Ga$_2$CuAuS$_4$ (210) surface [C2]
functional: ML-DFT (r2SCAN)
position of filled surface states above the valence band edge: 0.202 eV

TlGaSiO$_4$ [P31c]
functional: ML-r2SCAN shifted to the HSE06 gap
Δn (long-wavelength limit): 0.0113

Y$_3$Mg$_2$Si$_2$ [P4mm]
functional: ML-DFT (r2SCAN)
product of resistivity and mean free path: 34.0 ×10⁻¹⁶ Ω m²

Ba4In3Si2IrAu9 [P3m1]
functional: ML-DFT (r2SCAN)
average sound velocity: 1.51 km s⁻¹

Au$_5$Al$_2$In$_2$ [Cmce]
functional: ML-DFT (r2SCAN)
cohesive energy with SOC: 3.59 eV per atom

YIn3(BO3)4 [R32]
functional: ML-DFT (r2SCAN)
minimal lattice thermal conductivity (k$_{min}$): 1.50 W/mK

dolomite-type MgSn(BO$_3$)$_2$, substitutional Sc impurity at the B site, in the growth that favours it most
functional: ML-r2SCAN with HSE06 band edges
remark: further charges may be stable
E$_f$(q = +2, E$_F$ = E$_{VBM}$): 0.64 eV

MnNi$_6$Al [P4/mmm]
functional: ML-DFT (r2SCAN)
saturation magnetization: 0.870 T

Be$_2$SiSe$_4$ [I-42m]
functional: ML-DFT (r2SCAN)
effective electron mass in the c direction: 0.52 mₑ

monoclinic Cr₆P₄PtPbO₂₈ [P2₁/m]
functional: ML-r2SCAN+U
density: 4.57 g/cc

MnZn6Ga2 [C2/m]
functional: ML-DFT (r2SCAN)
bulk modulus divided by modulus of rigidity: 2.90

InCa$_4$Ni$_5$ [P4/mmm]
functional: ML-DFT (r2SCAN)
energy of cohesion: 3.45 eV per atom